Calculated results with some random noise added

Task: estimate the approximate hybrid DFT (HSE06) result for Hf substituting for La paired with an interstitial H atom in A-type La₂O₃ (remark: a level of Hf_La–H_i(-1) may be missing).
Answer: transition level above valence band (0/-1) 5.22 eV

Task: estimate the approximate hybrid DFT (HSE06) result for Li substituting for Zn paired with W substituting for In in InGaZnO₄ (P2/m) (alloy in an ordered configuration).
Answer: transition level above valence band (+2/+1) 2.94 eV

Task: estimate the approximate hybrid DFT (HSE06) result for C substituting for Al paired with Hf substituting for Al in α-Al₂O₃ (remark: C_Al–Hf_Al(0) has rearranged away from the named sites).
Answer: transition level above valence band (+2/0) 4.33 eV

Task: estimate the approximate hybrid DFT (HSE06) result for Ti substituting for Hf paired with a missing Si atom in hafnon (HfSiO₄) (remark: Ti_Hf–v_Si can rearrange into a lower defect).
Answer: transition level above valence band (-1/-3) 2.68 eV

Q: What does approximate hybrid DFT (HSE06) give for a vacancy of Si next to interstitial H in beta-Si3N4 (P63/m) (remark: the host may rearrange around v_Si–H_i(0); the host may rearrange around v_Si–H_i(-1))?
A: The transition level above valence band (0/-1) is 1.36 eV.

Task: estimate the approximate hybrid DFT (HSE06) result for Si substituting for Sc paired with a missing O atom in C-type Sc₂O₃.
Answer: transition level above valence band (+1/-1) 4.7 eV

Q: What does approximate hybrid DFT (HSE06) give for Mg on Hf's site next to Zr on Hf's site in HfO2 (Pca21)?
A: The transition level above valence band (0/-2) is 1.75 eV.

Task: estimate the approximate hybrid DFT (HSE06) result for F substituting for O paired with Sr substituting for Zr in monoclinic ZrO₂ (P2₁/c) (remark: the host may rearrange around F_O–Sr_Zr(+2); the host may rearrange around F_O–Sr_Zr(+1)).
Answer: transition level above valence band (+2/+1) 0.72 eV

Q: What does approximate hybrid DFT (HSE06) give for an interstitial H atom in 4H-SiC?
A: The transition level above valence band (+1/-1) is 2.28 eV.

Q: What does approximate hybrid DFT (HSE06) give for Al on Si's site in ZrSiO4 (I41/amd)?
A: The transition level above valence band (+1/0) is 0.09 eV.

Q: What does approximate hybrid DFT (HSE06) give for O vacancy in rutile GeO2 (P42/mnm)?
A: The transition level above valence band (+2/0) is 2.41 eV.

Task: estimate the approximate hybrid DFT (HSE06) result for La substituting for Hf paired with Mg substituting for Hf in HfZrO₄ (Pc) (alloy in an ordered configuration) (remark: the host may rearrange around La_Hf–Mg_Hf(+2); the host may rearrange around La_Hf–Mg_Hf(+1)).
Answer: transition level above valence band (+2/+1) 0.49 eV

Q: What does approximate hybrid DFT (HSE06) give for Mn substituting for Ga paired with an interstitial Be atom in GaN?
A: The transition level above valence band (+3/+2) is -0.17 eV.

Task: estimate the approximate hybrid DFT (HSE06) result for substitutional S paired with a lattice vacancy in Ge.
Answer: transition level above valence band (-1/-2) 0.97 eV

Q: What does approximate hybrid DFT (HSE06) give for Al substituting for Ga paired with Ca substituting for Ga in β-Ga₂O₃ (C2/m)?
A: The transition level above valence band (0/-1) is 0.78 eV.

Q: What does approximate hybrid DFT (HSE06) give for substitutional S paired with substitutional Zn in Si?
A: The transition level above valence band (+1/0) is -0.18 eV.

Task: estimate the approximate hybrid DFT (HSE06) result for Al substituting for B paired with O substituting for N in hexagonal BN.
Answer: transition level above valence band (+1/0) 3.83 eV

Task: estimate the approximate hybrid DFT (HSE06) result for Zn substituting for In paired with an interstitial H atom in cubic In₂O₃.
Answer: transition level above valence band (+1/0) 0.7 eV